Learned estimates of DFT results for materials that may not exist (not first-principles results).

Within ML-r2SCAN+rVV10 with HSE06 band edges, Sn(100) on top of BaSnO3(110) (remark: this method failed a lab check) is found to have an electron barrier of -0.45 eV.

K6H5F (C2/m) was studied in ML-DFT-r2SCAN, where its mean electron mass equals 0.77 m_e.

Ta4N5 (I4/m) was studied in ML-r2SCAN, quasi-harmonic to first order, where its mean linear thermal expansion at 300 K by r2SCAN equals 5.7 10⁻⁶/K.

Within ML-DFT-r2SCAN, amorphous As73Y27 oxynitride with 16% N (remark: a learned potential made the glass) is found to have a predicted gap with tail states of 2.97 eV.

Within ML-DFT-r2SCAN, Fr8Li4Ca3N6 (I4_1/amd) (300 K) is found to have an isotopically pure lattice thermal conductivity of 0.95 W/(m K).

Within ML-DFT-HSE06, Zn5Fe6Rh4O20 (R-3) is found to have a predicted band gap of 2.68 eV.

Within ML-DFT-r2SCAN, non-crystalline Si0.42La0.35Ta0.23O0.97N0.647 (remark: a learned potential made the glass) is found to have a predicted gap with tail states of 2.86 eV.

Within ML-DFT-r2SCAN, Na2Ba2Si2O7 (P-31m) is found to have a mean electron mass of 0.48 m_e.

Rb2GdYO4 (P2/c) was studied in ML-r2SCAN+rVV10, where its bulk modulus equals 91 GPa.

Within ML-DFT-r2SCAN, Ca6Ta7O14 (P-1) is found to have a bulk modulus of 165 GPa.

AlSb(110)/RuAs2(010) was studied in ML-r2SCAN+rVV10 (remark: this method failed a lab check), where its work of separation equals 1.31 J/m².

a bilayer of RhBr3 was studied in ML-r2SCAN+rVV10 (remark: this method failed a lab check), where its work of separation equals 0.227 J/m².